| Formula | Space group | System | Method | E<sub>vac</sub> − E<sub>F</sub> [eV] |
|---|---|---|---|---|
| MgCaSi | P4/nmm, no. 129 | (0 0 1) surface plane | ML-r²SCAN | 2.16 |
| Cu<sub>2</sub>Ba | P6/mmm, no. 191 | (10-12) surface plane | ML-r²SCAN | 2.52 |
| Ca3Al10Fe3 | Cmmm | (100) surface | ML-r²SCAN+rVV10 | 3.83 |
| ZrSc2 | P6/mmm | (11-20) surface | ML-r²SCAN+rVV10 | 3.86 |